Neural-network predictions for possibly hypothetical materials:

ML-r²SCAN with HSE06 band edges predicts that ZrB12 on top of SiGe(100) (remark: this method failed a lab check) has an electron Schottky barrier of 0.59 eV.
ML-r²SCAN+rVV10 with HSE06 band edges predicts that Pnma TiSi(210) on Pnma Sr2Ge(100) (remark: this method failed a lab check) has an electron Schottky barrier of 0.41 eV.
ML-r²SCAN+rVV10 predicts that a (11-20) slab of MgLiB4 [P6/mmm] has a surface energy of 2.10 J m⁻².
ML-HSE06 predicts that CaZn7O12 [P2_12_12] has a predicted energy band gap of 2.90 eV.
ML-r²SCAN+rVV10 with HSE06 band edges predicts that monolayer WSSe (S side down) on Al(100) (remark: this method failed a lab check) has an electron Schottky barrier of 0.51 eV.
ML-r²SCAN+rVV10 gives amorphous Al0.89In0.11OxNy (N/(N+O) = 0.06) (remark: a learned potential made the glass) a mass density of 3.66 g/cm³.
ML-r²SCAN+rVV10 predicts that Li3CuS8 [R-3] has a formation energy per atom of -0.56 eV per atom.
ML-HSE06 predicts that LaBiSnS5 [Pnma] has a clamped-ion dielectric permittivity ε(∞) of 8.3.